ML estimates for real and hypothetical materials.

| Compound | Space group | Theory | Remark | Result |
|---|---|---|---|---|
| 54.1SiO₂-37.8ZnO-8.1P₂O₅ glass (mol%) | - | ML-r2SCAN+rVV10 | a learned potential made the glass | modulus of elasticity in tension 60 GPa |
| GaP/GaAs₁₋ₓPₓ (x = 0.5625) heterojunction, strained to Zn₀.₆₂₅Cd₀.₃₇₅Se (001) | - | ML-HSE06+SOC | this method failed a lab check | ΔEv (GaP relative to GaAs₀.₄₃₇₅P₀.₅₆₂₅) -0.11 eV |
| film of Ir(110) on CuAlTe₂(110), coincidence cell 2 | - | ML-r2SCAN+rVV10 | this method failed a lab check | ideal work of separation 2.95 J m-2 |
| Ra₃YMo₂O₉ | C2/m | ML-r2SCAN+U | - | estimated bandgap energy 0.98 eV |
| Zr₅₀N₃₈B₁₂ glass | - | ML-r2SCAN | a learned potential made the glass; the modulus is about 15% above a fully relaxed glass's | modulus of elasticity in tension 182 GPa |
| Cs2Ag2CdBr6 | C2/m | ML-r2SCAN+rVV10 | - | formation energy per atom -1.17 eV atom⁻¹ |
| CaPtIrO₆ | P312 | ML-r2SCAN | without LO-TO splitting | highest-frequency Γ mode without LO–TO splitting 678 cm^-1 |
| InAs/In0.25Al0.75As0.3125Sb0.6875 on In0.8125Al0.1875As(110) | - | ML-HSE06+SOC | this method failed a lab check | ΔEv (InAs relative to In₀.₂₅Al₀.₇₅As₀.₃₁₂₅Sb₀.₆₈₇₅) -0.21 eV |
| Cl dissolved in Ag at 600 K | - | ML-r2SCAN | - | free energy of grain boundary segregation -0.49 eV |
| a-Ba₀.₇Sr₀.₃O on a SiGe₃ substrate | - | ML-r2SCAN with hybrid band edges | a learned potential made the glass; this method failed a lab check | electron tunneling barrier 1.27 eV |
| Zr₄C₂P | Cmcm | ML-r2SCAN | - | estimated bandgap energy 0.00 eV |
| C2/m NbAs2(10-1) on P21/c Ag2SiS3(001) | - | ML-r2SCAN+rVV10 with HSE06 band edges | this method failed a lab check | n-type barrier height 1.63 eV |